Neither calculated nor measured, every value below is a machine-learned model's estimate of what the named method would find. Some random noise has been added.

Based on ML-r2SCAN, the bulk-to-interface transfer energy (dopant energy at the best interface site minus that in the semiconductor) for the TiSi/SiGe(001) interface with a single Au interstitial (remark: an idealized interface) is estimated at -3.1 eV.
If ML-HSE06 is used for one N atom in an interstitial position immediately neighbouring S at an interstitial site in β-Si3N4 (remark: all defects neutral), the resulting defect-pair binding energy is about 3.5 eV.
When the B-on-Ge substitution at the interface between Ni2Ge (Co2Si type) and Ge(110) (remark: an idealized interface) is treated with ML-r2SCAN, the interfacial segregation energy is about -0.5 eV.
For an interstitial Fe atom trapped by a complex of one vacancy and four Zn on adjoining lattice sites in Si (Fd-3m) (remark: all defects neutral), ML-HSE06 gives the stepwise interstitial binding energy as about 2.0 eV.
If ML-HSE06 is used for monolayer MoSe2 with the O_Se substitutional defect sitting right next to an added Fe atom on top of the layer, the resulting binding energy (neutral pair relative to its separate neutral parts, positive if bound) is about -0.2 eV.
Q: What is the ML-r2SCAN+rVV10 relaxed film-substrate work of separation for the interface between NiAl(110) and γ-LiAlO2-type LiAlO2(100) containing F at a coverage of 0.59 ML (remark: this method failed a lab check: a work of adhesion's change between two substrates)? A: about 0.6 J/m².
Based on ML-r2SCAN, the dopant segregation energy for a single Mg atom replacing Ge at the interface that Ge(001) forms with Hf2Si (remark: an idealized interface) is estimated at -1.9 eV.
Estimated minimum segregation energy (interface minus semiconductor interior, at the most favourable site) for the B-on-Si substitution at the buried interface of Ag3Sb-covered Si(111) (remark: an idealized interface) (ML-r2SCAN): -0.49 eV.
Method: ML-r2SCAN; property: dopant segregation energy (positive if the dopant prefers the semiconductor interior to every interface site); structure: Cl at an interstitial site sitting between the Zr2Cu film and the Si(111) surface (remark: an idealized interface); value: about -2.72 eV.
